Surrogate-model predictions

| formula | method | remark | interfacial work of separation [J m-2] |
|---|---|---|---|
| P63/mmc Ti3SiC2(0001) on P-31c Ti6O(0001) | ML-predicted r2SCAN+rVV10 | - | 5.64 |
| cubic VIr3(100)/monoclinic Sb2AsS2(20-1) | ML-predicted r2SCAN+rVV10 | this method failed a lab check: work of separation | 2.86 |
| orthorhombic Ti2Se(110)/trigonal titanium ditelluride (0001) | ML-predicted r2SCAN+rVV10 | - | 1.78 |
| hexagonal palladium silicide (10-10)/hexagonal carbon(0001) | ML-predicted r2SCAN+rVV10 | - | 0.48 |
| cubic thulium nitride (100)/rhombohedral Ba2PCl(10-14) | ML-predicted r2SCAN+rVV10 | - | 0.68 |
| cubic lead(100)/monoclinic Nb2Se(001) | ML-predicted r2SCAN+rVV10 | - | 0.84 |
| orthorhombic strontium indate (100)/tetragonal boron arsenate (100) | ML-predicted r2SCAN+rVV10 | - | 0.52 |
| tetragonal chromium dioxide (110)/hexagonal Y5Ge3(10-10) | ML-predicted r2SCAN+rVV10 | - | 3.92 |